formula	symmetry	case	theory	remark	result
CsKO	No. 139	interstitial oxygen	ML-DD-RSH-CAM	further charges may be stable	E(0/-1) - E_VBM 3.2 eV
amorphous Sb30La26Se23Te21	-	-	ML-r2SCAN	a learned potential made the glass	low-frequency dielectric constant 31
La4Zn6MnS10	P-1	(01-1) surface	ML-r2SCAN	-	γ_surf 0.6 J/m²
Ba5Ni4O21Yb8	No. 87	-	ML-r2SCAN+U	-	effective mass of a hole (m*h) 5 mₑ
amorphous germanium-antimony-sulfur (20 at.% Ge, 31 at.% Sb and 49 at.% S)	-	-	ML-r2SCAN+D3	a learned potential made the glass	formation energy per atom -0.2 eV per atom
CdMgO3 (001)	No. 4	-	ML-RPBE	-	RPBE adsorption energy of C 3.7 eV
B1 AlN (210)	-	from the bulk band edges	ML-HSE06	-	ionization potential (IP) 5.7 eV
Sb2O3	Pnma	O vacancy, in the growth that favours it most	ML-r2SCAN+rVV10 with HSE06 band edges	further charges may be stable	defect formation energy E^f for a mid-gap Fermi level 0.7 eV
amorphous Hf13.6Al11.1Ti9Sr2.2O64.1	-	-	ML-r2SCAN with HSE06's shift	a learned potential made the glass; this method failed a lab check	estimated band gap energy by the Tauc method 4.4 eV
InxGa1−xAs (x = 0.75)–GaAs1−xSbx (x = 0.9375) heterointerface, (001) orientation, at the in-plane lattice constant of Al0.375Ga0.625Sb	-	-	ML-HSE06 + spin-orbit coupling	this method failed a lab check	valence band offset of the first layer with respect to the second layer -0.4 eV
amorphous Ga33.2Al5.6Sc1.2O60	-	-	an ML model of a learned potential	-	mass density ρm 4.1 g cm⁻³
HfSeS	P213	S vacancy, in the growth that favours it most	ML-r2SCAN with HSE06 band edges	further charges may be stable	defect formation energy E^f for a mid-gap Fermi level 1.2 eV
amorphous SiO2/HfO2 gate stack with 75% U–25% Sm oxide dipole layer	-	-	ML-r2SCAN	a learned potential made the glass; this method failed a lab check; the HfO2 is largely crystalline	Vt shift -0.22 V
NbSeTc (110)	No. 216	-	ML-r2SCAN	-	vacuum work function 3.9 eV
rhombohedral Sr3P2O8(0001) on top of orthorhombic Bi2GeO5(100)	-	-	ML-r2SCAN+rVV10	this method failed a lab check	ideal work of separation 0.7 J/m²
HfSi2Zr (20-1)	No. 11	-	ML-r2SCAN	-	γ_surf 1.9 J/m²
NbRu2Sr	No. 123	-	ML-r2SCAN	-	K0 112 GPa
PdRb2Te2 (110)	No. 71	-	ML-r2SCAN+rVV10	-	ionization potential (IP) 3.5 eV
InMoNbO7	No. 11	molybdenum diffusing interstitially, ion charge: 3, path: the easiest	ML-HSE06 on a learned potential's paths	-	Em 1.6 eV
Os3W on amorphous Al2O3	-	-	ML-r2SCAN	a learned potential made the glass; this method failed a lab check	effective work function 4.5 eV
TiW7 (310)	No. 229	-	ML-r2SCAN+rVV10	-	γ_surf 3.8 J/m²
MnO6Pb2W	No. 14	-	ML-r2SCAN+U and HSE06	-	static dielectric constant 73
monoclinic copper germanium selenide (010) contacted by cubic BaMoO3(111)	-	-	ML-r2SCAN+rVV10 with HSE06 band edges	this method failed a lab check	Ec − EF at the interface -0.1 eV
cerium(111) on a pseudobrookite-type tantalum(V) nitride (011) substrate	-	-	ML-r2SCAN+rVV10 with HSE06 band edges	-	Ec − EF at the interface 0.1 eV